# Machine-learning estimates for materials that may not exist

ML-r2SCAN run on V3Sb gate on a-SiO2 (remark: a learned potential made the glass; this method failed a lab check) finished: effective work function = 4.27 eV